Surrogate-model predictions

Formula; Theory; Remark; Work of interfacial separation [J/m^2]
Fd-3m TiW(111) [bcc (111)] on top of Fm-3m Au(100); ML-r²SCAN+rVV10; -; 3.9
Im-3m Mo(110) on Pnma Ca2Sn(001); ML-r²SCAN+rVV10; this method failed a lab check: work of separation; 2.2